Estimates, from a fitted model

Columns: ML-estimated Debye temperature [K]; ML-estimated melting temperature T_m [kelvin]; ML-estimated Vickers hardness H_V [GPa]; ML-estimated room-temperature thermal conductivity [W/(cm K)]
CsCuNbTe₃ = 150, 1131, 1.72, 0.0080
LaMn₂N₂ = 420, 1873, 7.9, 0.059
LaSbSr = 210, 1886, 2.48, 0.0287
Bi₂MgSe₄ = 190, 1109, 1.21, 0.0091
Rh₁.₀₈Si₀.₆Al₀.₄ (space group #198) = 450, 1865, 11.0, 0.130
Pt₂S₂Y₅ = 240, 1866, 4.04, 0.0413
B3W7 = 450, 2927, 23.8, 0.339
Ag₁₃MoO₆ (space group #226) = 180, 1085, 1.64, 0.0080
Br₂Cu₃O₉Te₃Zr = 250, 1124, 3.45, 0.0128
EuNiP₉ = 380, 1116, 6.1, 0.0327
NbPtTi = 300, 1977, 6.7, 0.120
BaBiNi = 160, 1189, 2.07, 0.061
Au₀.₁₄Pd₀.₈₆Te₂ = 210, 987, 1.83, 0.142
As₂Ba₂Cd₃O₂ = 230, 1510, 3.19, 0.0162
Cu₂NiO₂Sr₂Te₂ = 200, 1401, 3.35, 0.0155
Nb₁₇S₁₅ = 420, 2046, 6.8, 0.168
Ba₇Pt₀.₉Al₂.₁ = 130, 886, 1.21, 0.0057
K₂In₂H₈C₄Cl₂O₁₃ = 290, 696, 1.16, 0.0116
As₅Ce₂Te₃ = 230, 1407, 2.62, 0.0148
Bi₂Sn = 140, 504, 0.81, 0.089
SrPt2Ge2 = 200, 1508, 4.42, 0.162
As₂H₁₄NiO₁₂ = 390, 589, 1.28, 0.0149
Ti3Pd5 = 270, 1635, 4.09, 0.116
LuPbPt₄ = 210, 1809, 4.56, 0.082